{"compound": "MgMnSb2S4Br2", "space_group": "C2/m", "system": "(100) surface, from the bulk band edges", "method": "ML-r2SCAN+rVV10", "ionization potential (IP) [eV]": 5.8}
{"compound": "P4H4N4O2Zn (11-1) surface", "space_group": "P2_1/c", "system": "from the bulk band edges", "method": "ML-r2SCAN+rVV10", "ionization potential (IP) [eV]": 6.3}
{"compound": "Zn2GaGe2Ir3O12 (100) surface", "space_group": "P2_1/c", "system": "from the bulk band edges", "method": "ML-DFT-HSE06", "ionization potential (IP) [eV]": 5.5}
{"compound": "ReCs2N3 (201) surface", "space_group": "Cc", "system": "from the bulk band edges", "method": "ML-DFT-r2SCAN", "ionization potential (IP) [eV]": 3.1}
{"compound": "ZrOSe", "space_group": "P213", "system": "(110) surface, from the bulk band edges", "method": "ML-DFT-r2SCAN", "ionization potential (IP) [eV]": 6.4}
{"compound": "TmCsSe2 (22-43) surface", "space_group": "R-3m", "system": "from the bulk band edges", "method": "ML-r2SCAN+rVV10", "remark": "4f levels left out", "ionization potential (IP) [eV]": 4.3}
{"compound": "gallium ferrite (FeGaO3)", "space_group": "P1", "system": "(323) surface, from the bulk band edges", "method": "ML-DFT-HSE06", "ionization potential (IP) [eV]": 8.0}
{"compound": "NaAlO2", "space_group": "R-3c", "system": "(11-20) surface, from the bulk band edges", "method": "ML-DFT-HSE06", "ionization potential (IP) [eV]": 6.3}
{"compound": "Ni16Si7PoO32", "space_group": "R3m", "system": "(12-32) surface, from the bulk band edges", "method": "ML-DFT-r2SCAN", "ionization potential (IP) [eV]": 5.9}
{"compound": "CoTa2O6", "space_group": "C2/c", "system": "(010) surface, from the bulk band edges", "method": "ML-DFT-r2SCAN", "ionization potential (IP) [eV]": 7.0}
{"compound": "SnNF", "space_group": "Cmc21", "system": "(010) surface, from the bulk band edges", "method": "ML-DFT-HSE06", "ionization potential (IP) [eV]": 8.5}
{"compound": "In2UNdBa2O9 (011) surface", "space_group": "P-1", "system": "from the bulk band edges", "method": "ML-DFT-r2SCAN", "remark": "4f levels left out", "ionization potential (IP) [eV]": 3.9}